Estimates for ideal, clean interfaces

Formula	Method	Remark	W_sep [J/m²]
tetragonal AlGaAs2 (112) [zincblende (110)] covered by MoSi2-type TaNi2 (001)	surrogate r²SCAN+rVV10	this method failed a lab check: work of separation	2.89
Fm-3m Al(100) on Fd-3m TiW(110) [bcc (110)]	surrogate r²SCAN+rVV10	-	3.9
hexagonal Pd2Si (11-21) covered by fcc Pd (111)	surrogate r²SCAN+rVV10	-	3.89
Pnma Nb2C(100) on P-3m1 MgBe2N2(0001)	surrogate r²SCAN+rVV10	this method failed a lab check: work of separation	1.83
zinc-blende AlSb (111)A covered by hexagonal NbN (10-11)	surrogate r²SCAN+rVV10	this method failed a lab check: work of separation	2.26
interface between Pb (111) and Ta2C (01−11)	surrogate r²SCAN+rVV10	this method has passed no lab check, and failed one on pairs that react	1.84
tetragonal Zr3Te (110) covered by cubic SrHg (100)	surrogate r²SCAN+rVV10	-	2.5
cubic KTaO3 (110) covered by cubic SrZrO3 (100)	surrogate r²SCAN+rVV10	-	1.12
Cmce CoGe2(110) on P-42m AgIn5Se8(001)	surrogate r²SCAN+rVV10	this method failed a lab check: work of separation	1.12
monoclinic Pd7Se2 (001) covered by WC-type ZrTe (10-10)	surrogate r²SCAN+rVV10	-	1.45
Pm-3m TiRu(100) on P4/mbm Nb3B2(110)	surrogate r²SCAN+rVV10	-	4.86
Fd-3m Ge(111) on C2/m MgV2O6(10-1)	surrogate r²SCAN+rVV10	-	0.83
tetragonal ZnSnAs2 (101) covered by body-centered tetragonal In (101)	surrogate r²SCAN+rVV10	this method failed a lab check: work of separation	0.86
bcc W (100) covered by kagome CoSn (0001)	surrogate r²SCAN+rVV10	-	5.21
Pnma SrRuO3(010) on Fm-3m ScSb(100)	surrogate r²SCAN+rVV10	-	3.18
rock-salt PaN (100) covered by orthorhombic Cr3C2 (101)	surrogate r²SCAN+rVV10	-	3.35
rhombohedral CaGa2As2 (11-20) covered by bcc Ta (110)	surrogate r²SCAN+rVV10	this method failed a lab check: work of separation	2.62
Cmcm TaB(111) on P-6m2 WC(10-10)	surrogate r²SCAN+rVV10	-	4.84
P63/mmc AuSn(10-10) on P63/mmc Os(10-10)	surrogate r²SCAN+rVV10	-	2.92
P63mc ZnO(11-20) on P4/nmm TmOI(001)	surrogate r²SCAN+rVV10	-	0.46
body-centered tetragonal In (110) covered by tetragonal Sn (100)	surrogate r²SCAN+rVV10	-	0.9
orthorhombic HfGeTe4 (010) covered by trigonal Ti2O (01-11)	surrogate r²SCAN+rVV10	this method failed a lab check: work of separation	1.26
tetragonal Ca4Sb2O (001) covered by hexagonal BeO (10-10)	surrogate r²SCAN+rVV10	-	0.59
orthorhombic Cu2SnTe3 (010) covered by CrB-type NiB (010)	surrogate r²SCAN+rVV10	-	1.19
α-Ti3AlC2 (0001) covered by 1T-PtTe2 (0001)	surrogate r²SCAN+rVV10	-	2.54
orthorhombic Ag3PS4 (100) covered by δ-NbN (100)	surrogate r²SCAN+rVV10	this method failed a lab check: work of separation	1
cubic NiMnSb (111) covered by CrB-type NiB (010)	surrogate r²SCAN+rVV10	-	3.15
tetragonal SrHCl (001) covered by cubic TiC (100)	surrogate r²SCAN+rVV10	this method failed a lab check: work of separation	0.28
tetragonal SnO2 (101) covered by hexagonal NbN (10-12)	surrogate r²SCAN+rVV10	this method failed a lab check: work of separation	4.78
cubic ScAuSn (110) covered by cubic TbHg (111)	surrogate r²SCAN+rVV10	this method failed a lab check: work of separation	2.24
Fm-3m ThN(111) on I-42d AgAlTe2(101)	surrogate r²SCAN+rVV10	this method failed a lab check: work of separation	1.88
hexagonal Ti (10-11) covered by cubic YbHg (111)	surrogate r²SCAN+rVV10	-	2.53